## NdCs3O3 [C2/m], substitutional Ga impurity at the O site
ML-r²SCAN+rVV10, against HSE06's band edges results
remark: 4f levels left out
depth of the defect's deepest level from the nearer band edge: 1.30 eV

## Al3BO6 [Pnma], interstitial H
ML-r²SCAN, against HSE06's band edges results
depth of the defect's deepest level from the nearer band edge: 3.07 eV

## GaCa2SbN4 [Pmn2_1], substitutional Be impurity at the Ga site
ML-r²SCAN, against HSE06's band edges results
depth of the defect's deepest level from the nearer band edge: 0.80 eV

## yttrium pyrosilicate [Fd-3m], interstitial Mn
ML-r²SCAN, against HSE06's band edges results
depth of the defect's deepest level from the nearer band edge: 2.93 eV